Estimates, from a fitted model

For each compound: ML-estimated heat of formation [eV/atom]; ML-estimated melting temperature [K]; ML-estimated room-temperature thermal conductivity [W m⁻¹ K⁻¹]; ML-estimated incompressibility [GPa]
BaSiAlO4F | -3.56 1800 3.1 100
LaCo5Si | -0.29 1500 11 124
AuIn0.1Sn0.9 | -0.15 660 27 79
Ag2Sb | 0.01 860 25 73
SmZr2F11 | -4.09 1200 2.1 53
rhombohedral Nb8.44Ni4.56 (space group R-3m, rhombohedral) | -0.15 1800 13 206
cubic W0.7Mo0.3N0.98 (space group Fm-3m, cubic) | -0.32 2300 32 374
tetragonal potassium tetraiodopalladate(II) (K2PdI4) (space group P4/mmm, tetragonal) | -1.09 720 0.9 10.8